Surrogate-model predictions

We ran ML-predicted HSE06 hybrid DFT on the complex formed by F in an interstitial position and Cr in an interstitial position in diamond cubic silicon (space group Fd-3m) and found that its binding energy Eb for EF = Ev + Eg/2 (positive = bound) is 0.59 eV.